Rough figures, taken from calculations and perturbed at random

According to approximate HSE06, diffusing Hf interstitials with charge +2 in Al2O3 (R-3c) (corundum) has a migration enthalpy (along [0 0 1]) of 2.65 eV.
At the approximate HSE06 level, zirconium at a gallium site next to a vacancy on the gallium site in β-Ga2O3 (remark: Zr_Ga–v_Ga can rearrange into a lower defect; the host may rearrange around v_Ga(-2); v_Ga can rearrange into a lower defect) shows a binding energy evaluated at mid-gap of 1.32 eV.
At the approximate HSE06 level, the nearest-neighbour pair of a single C atom replacing O and the Sr-on-Hf substitution in monoclinic HfO2 shows a binding energy of the pair in charge state +2 of 2.85 eV.
According to approximate HSE06, Hf on Al's site next to a vacancy of Al in wurtzite AlN (remark: v_Al can rearrange into a lower defect) has a complex binding energy for total charge -1 of 1.16 eV.
According to approximate r2SCAN, zinc migration by the interstitial mechanism in HfZrO4 (Pc) (ordered ferroelectric, charge +2) has a migration barrier (along [1 0 0]) of 2.27 eV.